Neural-network predictions for real and hypothetical materials (not simulated directly).

ML-r2SCAN run on Fe3RhN (iron rhodium nitride) [Pm-3m], neutral nitrogen vacancy (V_N), N-rich finished: ΔEf without atomic relaxation = 1.20 eV
ML-r2SCAN run on Ti2NiP [P21/m], neutral Ti vacancy, Ti-rich finished: ΔEf without atomic relaxation = 3.41 eV
ML-r2SCAN run on Ho3Pd2Ga9 [Immm], neutral Ga vacancy, Ga-rich finished: ΔEf without atomic relaxation = 1.30 eV
ML-r2SCAN run on CaNiC2 (calcium nickel carbide) [P4/nmm], neutral calcium vacancy (V_Ca), Ca-rich finished: ΔEf without atomic relaxation = 4.00 eV
ML-r2SCAN run on AlHgSbS [R3m], neutral aluminum vacancy (V_Al), Al-rich finished: ΔEf without atomic relaxation = 4.10 eV
ML-r2SCAN run on SnS2 [Pa-3], neutral S vacancy, S-rich finished: ΔEf without atomic relaxation = 1.60 eV
ML-r2SCAN+rVV10 run on BiGa7Te12 (bismuth gallium telluride) [C2/m], neutral gallium vacancy (V_Ga), Ga-rich finished: ΔEf without atomic relaxation = 2.76 eV
ML-r2SCAN run on Ca2TiO4 (calcium titanium oxide) [P4_122], neutral oxygen vacancy (V_O), O-rich finished: ΔEf without atomic relaxation = 6.6 eV
ML-r2SCAN run on InCu2GeS4 [P-1], neutral copper vacancy (V_Cu), Cu-rich finished: ΔEf without atomic relaxation = 0.57 eV
ML-r2SCAN run on intermetallic MgNi4Al8 [Pmna], neutral nickel vacancy (V_Ni), Ni-rich finished: ΔEf without atomic relaxation = 2.04 eV
ML-r2SCAN+U run on Sr3SbPbO6 [R-3c], neutral antimony vacancy (V_Sb), Sb-rich finished: ΔEf without atomic relaxation = 4.65 eV
ML-r2SCAN run on Ta4CuB (tantalum copper boride) [P4/mcc], neutral tantalum vacancy (V_Ta), Ta-rich finished: ΔEf without atomic relaxation = 4.17 eV
ML-r2SCAN run on LuPdO3 (lutetium palladium oxide) [Pnma], neutral oxygen vacancy (V_O), O-rich finished: ΔEf without atomic relaxation = 3.08 eV
ML-r2SCAN+rVV10 run on PtK4P2S8 [P-1], neutral potassium vacancy (V_K), K-rich finished: ΔEf without atomic relaxation = 4.14 eV
ML-r2SCAN+rVV10 run on NdTlIn7P8 (neodymium thallium indium phosphide) [P-1], neutral phosphorus vacancy (V_P), P-rich finished: ΔEf without atomic relaxation = 2.00 eV
ML-r2SCAN run on Fe3Ni2Si3 (iron nickel silicide) [Cmcm], neutral iron vacancy (V_Fe), Fe-rich finished: ΔEf without atomic relaxation = 1.14 eV